A fitted model's guesses for real and hypothetical materials (not simulated directly):

ML-DFT (r2SCAN) run on AgGaSe2 (space group I-42d) finished: largest piezoelectric energy harvesting (PEH) figure of merit = 0.95 GPa
ML-DFT (r2SCAN) run on Ag2ZrF6 (space group P-62m) finished: largest piezoelectric energy harvesting (PEH) figure of merit = 4.39 GPa
ML-r²SCAN+U and HSE06 run on ZnVOF4 (space group #43) finished: largest piezoelectric energy harvesting (PEH) figure of merit = 1.88 GPa
ML-DFT (r2SCAN) run on Rb2CdGe2S6 (space group #9) finished: largest piezoelectric energy harvesting (PEH) figure of merit = 0.70 GPa
ML-DFT (r2SCAN) run on Ac3Sb5O12 (space group #217) finished: largest piezoelectric energy harvesting (PEH) figure of merit = 0.25 GPa
ML-r²SCAN+U and HSE06 run on Mg2FeSeO6 (space group #1) finished: largest piezoelectric energy harvesting (PEH) figure of merit = 6.36 GPa
ML-r²SCAN+rVV10 and r²SCAN run on BaHg2S3 (space group Imm2) finished: largest piezoelectric energy harvesting (PEH) figure of merit = 3.23 GPa
ML-DFT (r2SCAN) run on Ag2SO4 (space group I-42m) finished: largest piezoelectric energy harvesting (PEH) figure of merit = 0.54 GPa
ML-DFT (r2SCAN) run on Na7NbO6 (space group #146) finished: largest piezoelectric energy harvesting (PEH) figure of merit = 2.04 GPa
ML-DFT (r2SCAN) run on Ba7Br2F12 (space group P-6) finished: largest piezoelectric energy harvesting (PEH) figure of merit = 0.71 GPa
ML-r²SCAN+rVV10 and r²SCAN run on SrCdAs2 (space group #189) finished: largest piezoelectric energy harvesting (PEH) figure of merit = 0.40 GPa
ML-r²SCAN+rVV10 and r²SCAN run on Ca4SbPO (space group #107) finished: largest piezoelectric energy harvesting (PEH) figure of merit = 0.59 GPa
ML-DFT (r2SCAN) run on Ru2Si3 (space group P-4c2) finished: largest piezoelectric energy harvesting (PEH) figure of merit = 9.84 GPa
ML-DFT (r2SCAN) run on Au2InBS4 (space group I-42m) finished: largest piezoelectric energy harvesting (PEH) figure of merit = 1.67 GPa
ML-DFT (r2SCAN) run on Li7VO6 (space group #146) finished: largest piezoelectric energy harvesting (PEH) figure of merit = 7.83 GPa
ML-DFT (r2SCAN) run on Mg2Al3Ag3Hg4Te12 (space group #5) finished: largest piezoelectric energy harvesting (PEH) figure of merit = 0.23 GPa